ML-r²SCAN gives Co<sub>2</sub>Zn<sub>4</sub>Ge<sub>3</sub> (#62) a bulk modulus B of 112 GPa.

ML-r2SCAN+rVV10 predicts that CaZnAsCl (#166) has an electron effective mass m* of 0.27 m₀.

ML-HSE06 gives Ni2WSe4 (I-42m) an estimated bandgap energy of 0.9 eV.

ML-r²SCAN gives Th3Os2Ga2 (Immm) a bulk modulus B of 115 GPa.

ML-r²SCAN predicts that the Ni<sub>8</sub>RhSe<sub>8</sub>(111) surface (#225) has a specific surface energy of 0.7 J/m².

an ML model of a learned potential predicts that a-Si<sub>0.72</sub>Ta<sub>0.2</sub>Y<sub>0.08</sub>O<sub>1.52</sub>N<sub>0.36</sub> has a density (d) of 3.7 g/cm³.

ML-r²SCAN gives DyBi<sub>2</sub>O<sub>4</sub>I (#123) an effective mass of holes of 0.7 m₀.

ML-HSE06 predicts that the Ba<sub>7</sub>In<sub>2</sub>O<sub>6</sub>F<sub>8</sub>(001) surface (#12) (from the bulk band edges) has an ionization potential of 4.9 eV.

ML-r²SCAN predicts that amorphous Ta62Sr22As16 oxide (remark: a learned potential made the glass) has an E<sub>form</sub> of -2.9 eV/atom.

ML-r²SCAN gives the (100) surface of Hf5Fe5B2Pt2 (Cmcm) a specific surface energy of 2.4 J/m².

ML-r²SCAN predicts that the Ce<sub>3</sub>ReO<sub>8</sub>(111) surface (#221) has an ionization potential of 4.9 eV.

ML-r²SCAN gives the InTiIrO<sub>6</sub>(110) surface (#102) (from the bulk band edges) an ionization potential of 6.4 eV.

ML-r²SCAN predicts that Sr<sub>6</sub>Ti<sub>3</sub>Al<sub>5</sub>Ag<sub>6</sub> (#216) has an ω<sub>p</sub> of 1.4 eV.

an ML model of a learned potential predicts that a-Ge<sub>22</sub>As<sub>36</sub>Se<sub>6</sub>S<sub>36</sub> (at.%) has a density (d) of 3.6 g/cm³.

ML-r²SCAN gives NaNbO<sub>3</sub> (sodium metaniobate) (#57) an estimated bandgap energy of 2.9 eV.

ML-r²SCAN gives CaAg<sub>4</sub>Sb<sub>2</sub> (#186) a modulus of rigidity (G) of 18 GPa.

ML-r2SCAN+rVV10 gives amorphous Zn43Y38Ti19 oxide (remark: a learned potential made the glass) a mass per unit volume of 5.1 g/cm³.

ML-r²SCAN gives a WSi<sub>2</sub>/AlGaSb<sub>2</sub>(001) Schottky contact an interfacial energy γ of 1.9 J/m².

ML-PBEsol + SOC gives YLu<sub>3</sub>V<sub>2</sub>GeS<sub>4</sub>N<sub>3</sub> (#2) a ρ(300 K) of 109 micro-ohm cm.

an ML model of the study of adsorption in HSE06+D4 (starting from r2SCAN's structures) gives the Pd<sub>8</sub>Zn<sub>2</sub>In(001) surface (#12) an adsorption energy of hydrogen from HSE06 with the D4 dispersion correction of -0.7 eV.

an ML model of the study of adsorption in HSE06+D4 (starting from r2SCAN+rVV10's structures) gives the La<sub>3</sub>InO(100) surface (#221) an adsorption energy of carbon from HSE06 with the D4 dispersion correction of 1.9 eV.

ML-r2SCAN with HSE06 band edges gives Pd2B on GaN(10-10) (remark: this method failed a lab check) an electron barrier height of 0.9 eV.

ML-r²SCAN predicts that the MnZn<sub>3</sub>FeCo<sub>2</sub>Pd<sub>3</sub>(111) surface (#123) has a work function Φ of 4.4 eV.

ML-r²SCAN gives ordered K<sub>0.5</sub>Rb<sub>0.5</sub>MgVO<sub>4</sub> (#148) an effective mass of holes of 5 m₀.